Estimated by a model fitted to DFT

{"formula": "cubic LuPd(111)/cubic Pd3Sn(111)", "xc": "surrogate r2SCAN+rVV10", "ideal work of separation (W_sep) [J/m2]": 2.88}
{"formula": "orthorhombic NdRhO3(001)/orthorhombic SrHfO3(001)", "xc": "surrogate r2SCAN+rVV10", "ideal work of separation (W_sep) [J/m2]": 3.23}
{"formula": "monoclinic Pt3Si(110)/monoclinic NbTe2(20-1)", "xc": "surrogate r2SCAN+rVV10", "ideal work of separation (W_sep) [J/m2]": 1.27}
{"formula": "cubic SrTl(100)/cubic BaS(100)", "xc": "surrogate r2SCAN+rVV10", "remark": "this method failed a lab check: work of separation", "ideal work of separation (W_sep) [J/m2]": 0.56}
{"formula": "Pnma Co2Si(001) on P21/m TaSe3(001)", "xc": "surrogate r2SCAN+rVV10", "ideal work of separation (W_sep) [J/m2]": 1.93}
{"formula": "cubic BaNbO3(111)/tetragonal TeO2(101)", "xc": "surrogate r2SCAN+rVV10", "remark": "this method failed a lab check: work of separation", "ideal work of separation (W_sep) [J/m2]": 3.09}
{"formula": "hexagonal SrAg5(0001)/tetragonal Ti5Te4(100)", "xc": "surrogate r2SCAN+rVV10", "ideal work of separation (W_sep) [J/m2]": 0.82}
{"formula": "cubic LuPd(111)/monoclinic SrBi2O4(100)", "xc": "surrogate r2SCAN+rVV10", "remark": "this method failed a lab check: work of separation", "ideal work of separation (W_sep) [J/m2]": 1.05}
{"formula": "tetragonal Ta5Si3(110)/cubic NiAl(110)", "xc": "surrogate r2SCAN+rVV10", "ideal work of separation (W_sep) [J/m2]": 3.67}
{"formula": "hexagonal BeO(10-10)/tetragonal ZnSnP2(101)", "xc": "surrogate r2SCAN+rVV10", "ideal work of separation (W_sep) [J/m2]": 0.41}
{"formula": "orthorhombic LaRh(010)/hexagonal ZnS(10-10)", "xc": "surrogate r2SCAN+rVV10", "remark": "this method failed a lab check: work of separation", "ideal work of separation (W_sep) [J/m2]": 1.4}
{"formula": "cubic ThRh3(111)/cubic V3Ge(111)", "xc": "surrogate r2SCAN+rVV10", "ideal work of separation (W_sep) [J/m2]": 4.28}
{"formula": "Pt3Sn(111)/C49-type TiSi2(010)", "xc": "surrogate r2SCAN+rVV10", "remark": "this method has passed no lab check, and failed one on pairs that react", "separation work [J/m2]": 3.43}
{"formula": "cubic V3Si(100)/cubic CoAl(100)", "xc": "surrogate r2SCAN+rVV10", "ideal work of separation (W_sep) [J/m2]": 5.84}
{"formula": "monoclinic Pd5B2(201)/orthorhombic SrSn(010)", "xc": "surrogate r2SCAN+rVV10", "ideal work of separation (W_sep) [J/m2]": 2.01}
{"formula": "La(001)/polar orthorhombic hafnia-type HfO2(110)", "xc": "surrogate r2SCAN+rVV10", "remark": "this method failed a lab check: a work of adhesion's change between two substrates", "separation work [J/m2]": 1.85}
{"formula": "Al(111)/TaN-terminated Ta2N(−12−11)", "xc": "surrogate r2SCAN+rVV10", "remark": "this method has passed no lab check, and failed one on pairs that react", "separation work [J/m2]": 3.03}
{"formula": "cubic Cu(111)/trigonal SrZn2As2(10-11)", "xc": "surrogate r2SCAN+rVV10", "remark": "this method failed a lab check: work of separation", "ideal work of separation (W_sep) [J/m2]": 1.35}
{"formula": "Ce(111)/B-terminated ReB2(0001)", "xc": "surrogate r2SCAN+rVV10", "remark": "this method has passed no lab check, and failed one on pairs that react", "separation work [J/m2]": 3.74}
{"formula": "cubic YH2(110)/hexagonal ZrB2(11-20)", "xc": "surrogate r2SCAN+rVV10", "ideal work of separation (W_sep) [J/m2]": 2.11}
{"formula": "Pm-3m LaPd3(111) on Pbcn Mo2C(101)", "xc": "surrogate r2SCAN+rVV10", "ideal work of separation (W_sep) [J/m2]": 2.87}
{"formula": "Pt(111)/LaGaO3(100)", "xc": "surrogate r2SCAN+rVV10", "remark": "this method failed a lab check: a work of adhesion's change between two substrates", "separation work [J/m2]": 1.44}
{"formula": "cubic TmAu(100)/cubic CaO(100)", "xc": "surrogate r2SCAN+rVV10", "remark": "this method failed a lab check: work of separation", "ideal work of separation (W_sep) [J/m2]": 1.55}
{"formula": "rhombohedral NiS(10-11)/cubic PrN(100)", "xc": "surrogate r2SCAN+rVV10", "remark": "this method failed a lab check: work of separation", "ideal work of separation (W_sep) [J/m2]": 1.31}
{"formula": "Pmmn Ag3Sn(001) on Pnma PtGe(011)", "xc": "surrogate r2SCAN+rVV10", "ideal work of separation (W_sep) [J/m2]": 1.49}
{"formula": "trigonal PtSe2(0001)/hexagonal Re(0001)", "xc": "surrogate r2SCAN+rVV10", "ideal work of separation (W_sep) [J/m2]": 1.82}
{"formula": "hexagonal Ti(0001)/orthorhombic TlF3(101)", "xc": "surrogate r2SCAN+rVV10", "remark": "this method failed a lab check: work of separation", "ideal work of separation (W_sep) [J/m2]": 9.54}
{"formula": "cubic YMg(100)/cubic CeO2(110)", "xc": "surrogate r2SCAN+rVV10", "remark": "this method failed a lab check: work of separation", "ideal work of separation (W_sep) [J/m2]": 3.35}
{"formula": "orthorhombic PtSi(100)/cubic TiPtSn(110)", "xc": "surrogate r2SCAN+rVV10", "remark": "this method failed a lab check: work of separation", "ideal work of separation (W_sep) [J/m2]": 2.98}
{"formula": "cubic TbZn(110)/orthorhombic Co2Si(100)", "xc": "surrogate r2SCAN+rVV10", "ideal work of separation (W_sep) [J/m2]": 3.77}
{"formula": "Cd(0001)/rutile-type SiO2(110)", "xc": "surrogate r2SCAN+rVV10", "remark": "this method failed a lab check: a work of adhesion's change between two substrates", "separation work [J/m2]": 0.55}
{"formula": "Zn(0001)/B-terminated NbB2(0001)", "xc": "surrogate r2SCAN+rVV10", "remark": "this method has passed no lab check, and failed one on pairs that react", "separation work [J/m2]": 1.76}